## Hf10Sc5Ni3N6 (230) (space group Pmna)
ML-r²SCAN results
work function: 3.41 eV